Estimates, from a fitted model

compound | ML-estimated highest Raman-active frequency [cm⁻¹]
Al2TeO6 = 854
Co2CuCs = 312
La0.1Ba0.9ZrO3 = 669
MnSi2 (manganese disilicide) = 482
NdCeO3 = 498
PtLi2C2 = 1855
Si0.92P0.08 = 550
BrNO = 1548
WSr3N4 = 923
K2H2NbO5 = 2157
Al1.024Li0.2Na0.802O6Si1.979 = 1125
TiCsSi2 = 478
DyAs12Ru4 = 306
KPrCl4 = 239
Cs2LiAuCl6 = 364
Ir3Dy2Rb12O15 = 679
Ag3AsSe4 = 268
monoclinic MoSr2O5 (#12) = 888
InSr4SbO8 = 696
Ga3Be3NdLa4S15 = 538
Cs2TeO4 = 818
tetragonal Rb2GeCl4 (#123) = 234
Hg5Ga2S8 = 370
Rh2Li0.57Ba0.43O4 = 683
K2GeF5.96I0.04 = 625
FeS1.8O0.2 = 519
W2CoNd2Ca2O12 = 837
Eu2CaO4 = 549
EuO6 = 1251
Al12BaO19 = 910
HgC4Cl2O6 = 1920
Ho2Li2Ba3F14 = 491